Estimates, from a fitted model

compound | ML-estimated band gap [eV]
Sr2P2Be (P-3m1, trigonal) is 1.70
TlK(PSe4)2 is 1.99
InSb2Se4Cl (C2/m, monoclinic) is 1.36
cesium rubidium gadolinium bromide Cs2RbGdBr6 (Fm-3m, cubic) is 4.78
CdS0.9O0.1 is 2.25
cesium lithium iridium oxide Cs0.1Li1.9IrO3 is 0.30
gallium indium antimonide Ga0.9In0.1Sb is 0.63
indium bismuth sulfide InBiS3 (P-31m, trigonal) is 1.35
zinc cobalt vanadium oxide Zn1.88Co0.12V2O7 is 2.26
Cu1.95ZnGe0.3478Mg0.0222Si0.64Se4 is 1.76
SiAg2S3 is 2.77
Sn(PO3)2 (Pbca) is 5.11
AlVS0.08O3.92 is 3.20
Sb1.88Te3As0.12 is 0.31
lithium indium silver sulfide Li0.85InAg0.15S2 is 2.64
Cs2Si2Zn3S8 is 4.15
InEr2S4Cl is 2.28
aluminum indium phosphide Al0.39In0.61P is 2.25
Te0.2W0.8O2 (P43212, tetragonal) is 1.64
Cu1.84Ag0.16Se (Fm-3m) is 1.09
Ca3P3ClO10 is 7.25
BaSnTe4Ag2 (I222, orthorhombic) is 0.93
Sr6S0.4O0.6Se5 is 3.58
Cs2CuCl2Br2 is 1.91